Estimated by a model fitted to DFT

Crystal & Theory & Remark & Work of separation [J/m²] \\
\hline
Pm-3n V3Ge(110) with a Pbam Ru5Si3(010) overlayer & ML-r2SCAN+rVV10 & - & 6.2 \\
F-43m GaP(100) on R-3m CaCN2(01-12) & ML-r2SCAN+rVV10 & - & 0.8 \\
Cmcm Pd3S(111) with a Pm-3m TbHg(110) overlayer & ML-r2SCAN+rVV10 & - & 3.1 \\
ZnWO4(010) (wolframite type)/Sc(0001) interface & ML-r2SCAN+rVV10 & this method failed a lab check: a work of adhesion's change between two substrates & 3.3 \\